Surrogate-model predictions

Q: What does estimated r2SCAN give for Co on interstitial sites in charge state +1 in TiO2 [I41/amd] (anatase)?
A: The migration barrier is 0.82 eV.